Formula & Method & Remark & Work of separation (WoS) [J m-2] \\
\hline
Pm$\bar{3}$m TiTc(100)/Pbam Ca$_{2}$SnO$_{4}$(010) & ML-r²SCAN+rVV10 & this method failed a lab check & 3.37 \\